Learned estimates of DFT results for known or invented materials (not simulated directly).

With ML-DD-r2SCANH with spin-orbit coupling, we obtain for Tl3AsO4 (space group P63) an estimated energy band gap of 4.10 eV. Calculations on the TiCoSb(110) [F4̄3m]/InGaAs₂(100) [P4̄m2] [zincblende (110)] interface with ML-r2SCAN+rVV10 with HSE06 band edges yield an Ev(TiCoSb) - Ev(InGaAs₂) of 0.04 eV.